ML estimates for known or invented materials (not simulated directly)

* amorphous Se0.55Ga0.31Te0.06Si0.04As0.04: ML-r²SCAN+D3 (remark: a learned potential made the glass) estimated energy gap excluding band tails 1.79 eV
* amorphous Te0.44S0.24P0.18Sb0.1Si0.04: ML-HSE06 (remark: a learned potential made the glass) estimated energy gap excluding band tails 1.56 eV
* amorphous Si0.97Ca0.03Ox: ML-r2SCAN (remark: a learned potential made the glass) estimated band gap Eg including band-tail states 4.97 eV
* amorphous Ge37Sb19Se44: ML-HSE06 (remark: a learned potential made the glass) estimated energy gap excluding band tails 1.55 eV
* amorphous Ge27As22Se29Te22: ML-r²SCAN+D3 (remark: a learned potential made the glass) estimated energy gap excluding band tails 1.23 eV
* amorphous Si82Sr11Mg7 oxide: ML-HSE06 (remark: a learned potential made the glass) estimated band gap Eg including band-tail states 5.55 eV
* amorphous Al31Ge5S43Se21: ML-r²SCAN+D3 (remark: a learned potential made the glass) estimated energy gap excluding band tails 2.39 eV
* amorphous Te0.46Sb0.2Ga0.19Ge0.15: ML-HSE06 (remark: a learned potential made the glass) estimated energy gap excluding band tails 1.38 eV
* amorphous silicon aluminum yttrium oxynitride (Si0.43Al0.41Y0.16O1.205N0.34): ML-r2SCAN (remark: a learned potential made the glass) estimated band gap Eg including band-tail states 3.62 eV
* glassy silicon tantalum aluminum oxynitride (Ta/(Si+Ta+Al) = 0.12, Al/(Si+Ta+Al) = 0.07, N/(N+O) = 0.23): ML-r2SCAN (remark: a learned potential made the glass) estimated band gap Eg including band-tail states 2.70 eV
* amorphous Se0.48Te0.34Ge0.18: ML-r²SCAN+D3 (remark: a learned potential made the glass) estimated energy gap excluding band tails 1.31 eV
* amorphous Mg0.52La0.38Si0.1O1.29: ML-HSE06 (remark: a learned potential made the glass) estimated band gap Eg including band-tail states 4.88 eV
* amorphous Ti0.35Y0.3Al0.28Si0.07O1.71: ML-r2SCAN (remark: a learned potential made the glass) estimated band gap Eg including band-tail states 3.35 eV
* amorphous strontium magnesium silicon oxynitride (Sr0.36Mg0.32Si0.32O0.66N0.44): ML-r2SCAN (remark: a learned potential made the glass) estimated band gap Eg including band-tail states 2.38 eV
* amorphous silicon magnesium oxynitride (Si0.9Mg0.1O1.478N0.281): ML-r2SCAN (remark: a learned potential made the glass) estimated band gap Eg including band-tail states 3.96 eV
* amorphous silicon tantalum zirconium oxynitride (Si0.76Ta0.16Zr0.08O1.869N0.141): ML-r2SCAN (remark: a learned potential made the glass) estimated band gap Eg including band-tail states 3.25 eV
* amorphous Te0.5Sb0.45Se0.05: ML-HSE06 (remark: a learned potential made the glass) estimated energy gap excluding band tails 1.21 eV
* amorphous S0.29Se0.24Ga0.2Sb0.18Si0.09: ML-r²SCAN+D3 (remark: a learned potential made the glass) estimated energy gap excluding band tails 1.69 eV
* amorphous silicon titanium oxynitride (Si0.85Ti0.15O1.556N0.296): ML-HSE06 (remark: a learned potential made the glass) estimated band gap Eg including band-tail states 3.45 eV
* amorphous Sb31As9Si43Se17: ML-r²SCAN+D3 (remark: a learned potential made the glass) estimated energy gap excluding band tails 1.27 eV
* amorphous Y0.52Ta0.27Mg0.21O1.66: ML-HSE06 (remark: a learned potential made the glass) estimated band gap Eg including band-tail states 4.98 eV
* amorphous Sb82La11Al7 oxynitride with 40% N: ML-HSE06 (remark: a learned potential made the glass) estimated band gap Eg including band-tail states 2.67 eV
* amorphous Te0.67As0.18Ge0.15: ML-r²SCAN+D3 (remark: a learned potential made the glass) estimated energy gap excluding band tails 0.97 eV
* amorphous Si0.44Sr0.27Al0.18Sc0.11O1.58: ML-r2SCAN (remark: a learned potential made the glass) estimated band gap Eg including band-tail states 4.42 eV
* amorphous Te0.31Sb0.18Ge0.17As0.17Se0.17: ML-HSE06 (remark: a learned potential made the glass) estimated energy gap excluding band tails 1.45 eV
* amorphous silicon yttrium oxynitride (Si0.63Y0.37O1.064N0.501): ML-HSE06 (remark: a learned potential made the glass) estimated band gap Eg including band-tail states 4.51 eV
* amorphous Ge0.41S0.3Te0.18Si0.11: ML-r²SCAN+D3 (remark: a learned potential made the glass) estimated energy gap excluding band tails 1.38 eV
* amorphous Si0.79Al0.18Ti0.03Ox: ML-r2SCAN (remark: a learned potential made the glass) estimated band gap Eg including band-tail states 3.72 eV
* amorphous Te38Se62: ML-HSE06 (remark: a learned potential made the glass) estimated energy gap excluding band tails 1.50 eV
* amorphous Se87Y13 oxynitride with 23% N: ML-r2SCAN (remark: a learned potential made the glass) estimated band gap Eg including band-tail states 2.45 eV
* amorphous silicon lanthanum oxynitride (Si0.98La0.02O1.447N0.362): ML-HSE06 (remark: a learned potential made the glass) estimated band gap Eg including band-tail states 4.75 eV
* amorphous Te0.59As0.33Sb0.08: ML-r²SCAN+D3 (remark: a learned potential made the glass) estimated energy gap excluding band tails 0.96 eV